Approximate values from a learned model for materials that may not exist (not simulated directly):

tricalcium silicate (Ca3SiO5) (space group P4/nmm)
functional: ML-r²SCAN shifted to the HSE06 gap
photovoltaic efficiency limit of a 0.5 μm film from direct optical transitions: 0 %

ordered Cs1.5K0.5LaYSe4 (space group P2/m)
functional: ML-r²SCAN shifted to the HSE06 gap + spin-orbit coupling
photovoltaic efficiency limit of a 0.5 μm film from direct optical transitions: 5 %